# Values estimated by a neural network for real and hypothetical materials

When Cu5GaTe4 in I-42m is calculated with ML-r2SCAN+rVV10, the F_vib(1000 K) is -471 meV/atom. When YMg3AsP2 in P-42m is calculated with ML-r2SCAN+rVV10, the F_vib(1000 K) is -329 meV/atom. We ran ML-r2SCAN+U on Gd2MgMnO6 in P21/c and found that its F_vib(1000 K) is -210 meV/atom. When CaAu₂SiSe₄ in I222 is calculated with ML-r2SCAN+rVV10, the F_vib(1000 K) is -471 meV/atom.